- largely disordered La3Mg on amorphous HfO2: ML-DFT (r2SCAN) (remark: a learned potential made the glass; this method failed a lab check) effective work function 3.3 eV